These calculated values have been blurred a little, so none is exact

Within approximate HSE06, Fe on Ga's site next to interstitial N in wurtzite GaN is found to have a binding energy of the pair in charge state +1 of 0.65 eV.
Within approximate HSE06, a Mg_Hf substitution next to a fluorine interstitial in monoclinic HfO2 [P21/c] (remark: Mg_Hf–F_i(-1) can rearrange into a lower defect; Mg_Hf–F_i can rearrange into a lower defect; the host may rearrange around F_i(0); F_i can rearrange into a lower defect) is found to have a neutral-state association energy of 0.05 eV.
One Al atom in place of a host Si atom in the first coordination shell of a single Ti atom replacing Si in 4H-SiC was studied in approximate HSE06, where its binding energy with the Fermi level at the conduction band's bottom equals -0.15 eV.
N at an O site paired with a missing O atom in θ-Al2O3 was studied in approximate HSE06, where its defect-pair binding energy for N_O(-1) + v_O(0) → N_O–v_O(-1) equals 0.44 eV.
Within approximate HSE06, a C interstitial beside Zn in place of one Si atom in diamond cubic Si [Fd-3m] (remark: Zn_Si–C_i(0) can rearrange into a lower defect; Zn_Si–C_i(0) has rearranged away from the named sites; the host may rearrange around Zn_Si–C_i(0); Zn_Si–C_i can rearrange into a lower defect) is found to have a binding energy (positive if they attract) (between neutral defects) of 1.53 eV.